Task: estimate the ML-r²SCAN with HSE06 band edges result for a VSi2/O-terminated diamond(111) stack (remark: this method failed a lab check).
Answer: Schottky barrier height for holes 2.23 eV